Surrogate-model predictions

Q: What does estimated HSE give for a Te_{O}-N_{O} pair in wurtzite zinc oxide (remark: shallow levels aren't counted)?
A: The (0/-1) charge transition level above the VBM is 1.69 eV.